Properties predicted by machine learning for possibly hypothetical materials

Calculations on Re (0001) [P6₃/mmc] on top of SiO₂ (10-10) [P3₂21] with ML-r²SCAN+rVV10 (remark: this method failed a lab check) yield a work of separation (WoS) of 2.8 J/m2.
With ML-r²SCAN+rVV10, we obtain for AlP (110) [F-43m] on top of Si₃Ge (110) [P-4m2] [diamond structure (100)] (remark: this method failed a lab check) a work of separation (WoS) of 2.2 J/m2.
With ML-r²SCAN+rVV10, we obtain for TiN (100) [Fm-3m] on top of Sr₃SiO (010) [Pnma], lattice match 4 (remark: this method failed a lab check) a work of separation (WoS) of 1.0 J/m2.
Calculations on KTbS₂ (10-14) [R-3m] on top of As₂Se₃ (010) [P2₁/c] with ML-r²SCAN+rVV10 (remark: this method failed a lab check) yield a work of separation (WoS) of 0.4 J/m2.
Calculations on Li₂ZrF₆ (10-10) [P-31m] on top of Cu (100) [Fm-3m], lattice match 3 with ML-r²SCAN+rVV10 (remark: this method failed a lab check) yield a work of separation (WoS) of 0.4 J/m2.
With ML-r²SCAN+rVV10, we obtain for ZrRu (100) [Pm-3m] on top of Cr₃C₂ (101) [Pnma] (remark: this method failed a lab check) a work of separation (WoS) of 4.9 J/m2.
With ML-r²SCAN+rVV10, we obtain for BaPdS₂ (110) [Cmcm] on top of WN (0001) [P-6m2] (remark: this method failed a lab check) a work of separation (WoS) of 2.7 J/m2.
With ML-r²SCAN+rVV10, we obtain for RuO₂ (101) [P4₂/mnm] on top of RuIn₃ (101) [P4₂/mnm] (remark: this method failed a lab check) a work of separation (WoS) of 1.8 J/m2.
Calculations on Rh (100) [Fm-3m] on top of PO₂ (100) [C2/c] with ML-r²SCAN+rVV10 (remark: this method failed a lab check) yield a work of separation (WoS) of 1.1 J/m2.
With ML-r²SCAN+rVV10, we obtain for CdGeAs₂ (101) [I-42d] on top of TiB₂ (10-12) [P6/mmm], lattice match 4 (remark: this method failed a lab check) a work of separation (WoS) of 2.6 J/m2.
With ML-r²SCAN+rVV10, we obtain for W (110) [Im-3m] on top of PtAl (111) [P2₁3], lattice match 4 (remark: this method failed a lab check) a work of separation (WoS) of 4.3 J/m2.
With ML-r²SCAN+rVV10, we obtain for P63/mmc AuSn(10-10) on I41/amd SrCu2O2(100) (remark: this method failed a lab check) a work of separation (WoS) of 1.0 J/m2.